{"compound": "Fe2O3(OH)3", "space_group": "P-1, triclinic", "method": "ML-r2SCAN+U", "distance to the next valence band of its spin [eV]": 0.159}
{"compound": "N9H4Cl3IO", "space_group": "P-1, triclinic", "method": "ML-r2SCAN+rVV10 shifted to the HSE06 gap", "onset of direct absorption at 1 per μm [eV]": 2.26}
{"compound": "Sr2(OH)2IBr", "space_group": "Cm, monoclinic", "method": "ML-r²SCAN", "distance to the next valence band [eV]": 0.139}
{"compound": "(013) La12GaSi5 surface", "space_group": "Immm, orthorhombic", "method": "ML-r²SCAN", "tensile surface stress averaged over directions [N/m]": 0.78}